However they are worded, all statements below give machine-learned estimates of the named method's results, not calculations or measurements. Some random noise has been added.

For reference, the ML-predicted HSE06 pairwise binding energy for a complex of B occupying one Ga site and Zn at a site normally held by Ga at nearest-neighbour separation in zinc-blende GaP (remark: all defects neutral) is 0.5 eV.
Density functional theory with ML-predicted HSE06 puts the pairwise binding energy for Hf at an interstitial site with Re at a site normally held by Zr as its nearest neighbour in ZrSiO4 (I41/amd) (remark: all defects neutral) at about 6.47 eV.
Turning to one N atom in an interstitial position located at the Si(111)/Hf5Ge3 (Mn5Si3 type) boundary (remark: an idealized interface), the ML-predicted r2SCAN segregation energy (minimum dopant energy over interface sites minus its energy within the semiconductor) amounts to about -3.5 eV.
Based on ML-predicted r2SCAN, the interfacial segregation energy for the P-on-Si substitution at the junction of RhBi (relaxed from COD 9008914) and Si(001) (remark: an idealized interface) is estimated at -1.2 eV.
For reference, the ML-predicted r2SCAN relaxed separation work (lower of the values for leaving the impurity on the film or on the substrate) for Ni2B(101) (CuAl2 structure) covered first with Cr impurities at 1.2e15 cm⁻² and then with Rh(111) (remark: not checked against measurements) is 4.4 J/m².
ML-predicted HSE06 | a defect pair in Ge (Fd-3m) with the Mg_Ge substitutional defect next to Bi substituting for Ge (remark: all defects neutral) | pairwise binding energy | 1.61 eV
The ML-predicted r2SCAN data give the work of separation after relaxation for RuO2(101) (rutile structure) covered first with Cr at an areal density of 8.2 nm^-2 and then with Ir(111) (remark: not checked against measurements) as 3.0 J/m².
For the pair stabilization energy (energy saved by combining two neutral defects into a neutral complex) for the Fe-on-Ge substitution and Bi occupying one Si site side by side in SiGe (F-43m), the ML-predicted HSE06 value is 1.41 eV.
For the 1NN complex of Se at a site normally held by N with Ag substituting for Si in β-Si3N4, the ML-predicted HSE06 pair binding energy (neutral charge states, negative if unbound) is 6.0 eV.
If you need the interfacial segregation energy for C at a site normally held by Ge in the interfacial region of amorphous TiZrO4/Ge(001) (remark: an idealized interface; a learned potential made the glass), ML-predicted r2SCAN gives -1.4 eV.
Applied to an overlayer of Al(001) on B-ended aluminium diboride-type AlB2(0001) with a sheet density of 9.7e14 H atoms per cm² at the buried interface (remark: this method has passed no lab check, and failed one on pairs that react), ML-predicted r2SCAN+rVV10 gives the relaxed separation work (lower of the values for leaving the impurity on the film or on the substrate) as 1.31 J/m2.
